Task: estimate the ML-r2SCAN result for the (103) face of MnAl8 (I4/mmm).
Answer: adsorption energy E_ads of H at the r2SCAN level -0.14 eV